Estimates, from a fitted model

For each compound: ML-estimated elastic constant C11 [GPa]; ML-estimated Debye temperature [K]
LuB2Ir2C 340 296